# Approximate values from a learned model for known or invented materials (not first-principles results)

Within ML-BEEF-vdW, on RPBE's structures, the (011) surface of Sr2RhSi (space group Pnma) is found to have a ΔE_CO* (BEEF-vdW) of -1.80 eV.

The (010) surface of monoclinic TaWH₂ (space group P2₁/m, no. 11) was studied in ML-RPBE, where its RPBE ΔE_ads(*N) equals -1.49 eV.

The (101̄6) surface of trigonal Hf₉C₆As₄ (space group P3̄m1, no. 164) was studied in ML-r2SCAN, where its CO adsorption energy using the regularized-restored SCAN (r²SCAN) functional equals -1.37 eV.

Within ML-r2SCAN, the (203) surface of tetragonal Ca₆Se₂SO₁₅ (space group P4₂/nmc, no. 137) is found to have a CO adsorption energy using the regularized-restored SCAN (r²SCAN) functional of -0.78 eV.

The (0001) surface of V2TiIn (space group R-3m) was studied in ML-r2SCAN, where its Ead of H using r²SCAN equals -1.03 eV.

The (111) surface of CoRuV2 (space group P4/mmm) was studied in ML-RPBE, where its RPBE Ead(OH) equals -1.31 eV.

Within an ML model of the study of adsorption in HSE06+D4 (starting from r2SCAN's structures), the (001) surface of tetragonal ErNi₄P₂ (space group P4₂/mnm, no. 136) is found to have a ΔE_ads of N (HSE06-D4) of -0.65 eV.

The (100) surface of orthorhombic CoAsTe (space group Pbca, no. 61) was studied in an ML model of the study of adsorption in HSE06 (starting from r2SCAN+rVV10's structures), where its ΔE_S* (HSE06) equals -0.08 eV.

The (102) surface of tetragonal ZrFe₅Ge (space group P4/nmm, no. 129) was studied in ML-BEEF-vdW, on RPBE's structures, where its ΔE_ads of O* (DFT, BEEF-vdW) equals -1.92 eV.

The (130) surface of orthorhombic BaDyCuS₃ (space group Cmcm, no. 63) was studied in ML-RPBE, where its RPBE ΔE_ads(*O) equals 1.55 eV.

Within ML-BEEF-vdW, on RPBE's structures, the (321) surface of V6GaBi (space group Pm-3) is found to have a ΔE_ads of O* (DFT, BEEF-vdW) of -2.78 eV.

Within ML-RPBE, the (010) surface of monoclinic barium ruthenate (BaRuO₃) (space group C2/c, no. 15) is found to have a RPBE ΔE_ads(*Cl) of -1.06 eV.

Within an ML model of the study of adsorption in HSE06 (starting from r2SCAN's structures), the (10-10) surface of Hf6ZnGa3N3 (space group P-62m) is found to have a ΔE_O* (HSE06) of -2.18 eV.

The (112̄0) surface of trigonal SrZn₂ (space group P3̄m1, no. 164) was studied in an ML model of the study of adsorption in HSE06 (starting from r2SCAN's structures), where its ΔE_H* (HSE06) equals -0.36 eV.

The (10-17) surface of Fe6Rh7Ga (space group R-3) was studied in ML-RPBE, where its RPBE Ead(CO) equals -1.64 eV.

Within an ML model of the study of adsorption in HSE06 (starting from r2SCAN's structures), the (0001) surface of rhombohedral niobium monoxide (NbO) (space group R3̄m, no. 166) is found to have a CO adsorption energy (HSE06) of -1.37 eV.

The (001) surface of CaIr2As2 (space group I4/mmm) was studied in an ML model of the study of adsorption in HSE06 (starting from r2SCAN+rVV10's structures), where its ΔE_S* (HSE06) equals -1.23 eV.

Within ML-RPBE, the (010) surface of monoclinic Ba₂₄SrSc₂Ga₆ (space group Pm, no. 6) is found to have a RPBE ΔE_ads(*C) of 2.44 eV.

Within ML-RPBE, the (10-11) surface of Nb5Se2N3 (space group P-62m) is found to have a RPBE ΔE_ads(*H) of -0.78 eV.

Within ML-BEEF-vdW, on RPBE's structures, the (010) surface of Sc5Zr4N10 (space group C2/m) is found to have a ΔE_ads of O* (DFT, BEEF-vdW) of -0.25 eV.

Within ML-RPBE, the (101̄4) surface of rhombohedral CdTa₂V₂O₁₁ (space group R3̄m, no. 166) is found to have a RPBE ΔE_ads(*H) of -0.22 eV.

Within ML-r2SCAN, the (0001) surface of rhombohedral Y₈GeTe₃S₃ (space group R3̄m, no. 166) is found to have a CO adsorption energy using the regularized-restored SCAN (r²SCAN) functional of -2.50 eV.

Within ML-r2SCAN, the (100) surface of CrAlSi (space group Fddd) is found to have an Ead of H using r²SCAN of -0.39 eV.

Within ML-r2SCAN, the (100) surface of tetragonal Mg₂Ag₂Bi (space group P4/mbm, no. 127) is found to have an Ead of F using r²SCAN of -1.95 eV.

Within ML-RPBE, the (101) surface of tetragonal TiSeO₄ (space group P4₂/m, no. 84) is found to have a RPBE ΔE_ads(*H) of 0.32 eV.

Within an ML model of the study of adsorption in HSE06 (starting from r2SCAN's structures), the (101̄1) surface of rhombohedral PbScS₃ (space group R3̄, no. 148) is found to have a ΔE_H* (HSE06) of -0.37 eV.

The (103) surface of tetragonal PtCo₄Ge₅ (space group P4/mmm, no. 123) was studied in ML-r2SCAN, where its Ead of O using r²SCAN equals 0.22 eV.

The (110) surface of orthorhombic PtSn₂ (space group Pnnm, no. 58) was studied in ML-RPBE, where its RPBE ΔE_ads(*H) equals 0.13 eV.

The (101) surface of Mo5GeB2 (space group I4/mcm) was studied in an ML model of the study of adsorption in HSE06+D4 (starting from r2SCAN's structures), where its ΔE_ads of H (HSE06-D4) equals -1.20 eV.

Within ML-RPBE, the (001) surface of tetragonal ZrCuGa₅ (space group P4/mmm, no. 123) is found to have a RPBE Ead(CH₃) of 0.97 eV.

Within ML-RPBE, the (001) surface of tetragonal ScCo₄Si₂ (space group P4₂/mnm, no. 136) is found to have a RPBE ΔE_ads(*N) of -0.95 eV.

The (110) surface of cubic Ru₂TaAl (space group Fm3̄m, no. 225) was studied in ML-r2SCAN, where its Ead of F using r²SCAN equals -1.62 eV.